Values estimated by a neural network

Within ML-r²SCAN, cubic Na4Sc3Si3O12Br (P-43n, No. 218) is found to have a vib. free energy (100 K) of 72.0 meV/atom.
Within ML-r²SCAN, tetragonal Hf5NaSb2 (I4/mcm, No. 140) is found to have a vib. free energy (100 K) of 16.5 meV/atom.
Within ML-r²SCAN, orthorhombic Cs6Na2W5O19 (C2221, No. 20) is found to have a vib. free energy (100 K) of 52.3 meV/atom.
rhombohedral ZnO2S2 (R-3m, No. 166) was studied in ML-r2SCAN+rVV10, where its vib. free energy (100 K) equals 55.4 meV/atom.
Within ML-r²SCAN, cubic Fe2HfGe (Fm-3m, No. 225) is found to have a vib. free energy (100 K) of 36.3 meV/atom.
MnP (Fm-3m) was studied in ML-r²SCAN, where its vib. free energy (100 K) equals 40.1 meV/atom.
Within ML-r²SCAN, B2AlCuAs2O2 (P-4m2) is found to have a vib. free energy (100 K) of 72.2 meV/atom.
Within ML-r²SCAN, orthorhombic WMoRhIr (Pmmm, No. 47) is found to have a vib. free energy (100 K) of 27.0 meV/atom.
monoclinic MnInVCl6 (C2, No. 5) was studied in ML-r2SCAN+U, where its vib. free energy (100 K) equals 21.3 meV/atom.
monoclinic Ba4AlNbO8 (P21/c, No. 14) was studied in ML-r²SCAN, where its vib. free energy (100 K) equals 51.2 meV/atom.
Within ML-r²SCAN, rhombohedral Mg3TeS6 (R3, No. 146) is found to have a vib. free energy (100 K) of 38.4 meV/atom.
Mn2Bi6Se11 (Pmna) was studied in ML-r2SCAN+rVV10, where its vib. free energy (100 K) equals 11.3 meV/atom.